Surrogate-model predictions

[ML-r2SCAN+rVV10] Zr3AlN(021) [Cmcm] on top of SmRh(100) [Pm-3m]: work of separation per unit area = 4.31 J m⁻²
[ML-r2SCAN+rVV10] Ni(100) [Fm-3m] on top of Pd(110) [Fm-3m]: work of separation per unit area = 3.64 J m⁻²